Surrogate-model predictions

{"compound": "Ta (111) with a ZrTe5 (010) overlayer", "method": "ML-r2SCAN+rVV10", "work per unit area to separate the interface into two free surfaces [J/m²]": 2.17}
{"compound": "CuAu (110) with a Zr (0001) overlayer", "method": "ML-r2SCAN+rVV10", "work per unit area to separate the interface into two free surfaces [J/m²]": 3.84}
{"compound": "SrMoO4 (112) with a Ni (001) overlayer", "method": "ML-r2SCAN+rVV10", "remark": "this method failed a lab check: a work of adhesion's change between two substrates", "reversible work per unit area to separate the interface into two free surfaces [J/m²]": 1.11}
{"compound": "NaBr (100) with a Bi (01-12) overlayer", "method": "ML-r2SCAN+rVV10", "remark": "this method failed a lab check: work of separation", "work per unit area to separate the interface into two free surfaces [J/m²]": 0.2}
{"compound": "Cr3C (001) with a TaNi3 (100) overlayer", "method": "ML-r2SCAN+rVV10", "work per unit area to separate the interface into two free surfaces [J/m²]": 5.13}
{"compound": "Ti5Al2C3 (0001) with a Pd (111) overlayer", "method": "ML-r2SCAN+rVV10", "work per unit area to separate the interface into two free surfaces [J/m²]": 5.64}
{"compound": "c-BN (110) with a ZrGe2 (010) overlayer", "method": "ML-r2SCAN+rVV10", "remark": "this method failed a lab check: work of separation", "work per unit area to separate the interface into two free surfaces [J/m²]": 1.89}
{"compound": "PtGe (011) with an Y2BiO2 (101) overlayer", "method": "ML-r2SCAN+rVV10", "work per unit area to separate the interface into two free surfaces [J/m²]": 1.3}
{"compound": "YB-ended YB2 (11−21) with a CoAl (110) overlayer", "method": "ML-r2SCAN+rVV10", "remark": "this method has passed no lab check, and failed one on pairs that react", "reversible work per unit area to separate the interface into two free surfaces [J/m²]": 3.39}
{"compound": "Pm-3m YMg(100) on R-3m Ba3As2O8(01-12)", "method": "ML-r2SCAN+rVV10", "remark": "this method failed a lab check: work of separation", "work per unit area to separate the interface into two free surfaces [J/m²]": 1.24}
{"compound": "LaTaO4 (100) with a ZrW2 (110) overlayer", "method": "ML-r2SCAN+rVV10", "remark": "this method failed a lab check: work of separation", "work per unit area to separate the interface into two free surfaces [J/m²]": 2.05}
{"compound": "CaGa2As2 (10-14) with an YGe (001) overlayer", "method": "ML-r2SCAN+rVV10", "remark": "this method failed a lab check: work of separation", "work per unit area to separate the interface into two free surfaces [J/m²]": 1.18}
{"compound": "ZnP2 (001) with a HfGeO4 (001) overlayer", "method": "ML-r2SCAN+rVV10", "work per unit area to separate the interface into two free surfaces [J/m²]": 1.05}
{"compound": "V2C (110) with a BaNbO3 (110) overlayer", "method": "ML-r2SCAN+rVV10", "work per unit area to separate the interface into two free surfaces [J/m²]": 2.83}
{"compound": "Pnma NiSi(111) on I4/mmm K2HgO2(110)", "method": "ML-r2SCAN+rVV10", "remark": "this method failed a lab check: work of separation", "work per unit area to separate the interface into two free surfaces [J/m²]": 1.24}
{"compound": "V (110) with a Fe2B (101) overlayer", "method": "ML-r2SCAN+rVV10", "work per unit area to separate the interface into two free surfaces [J/m²]": 5.48}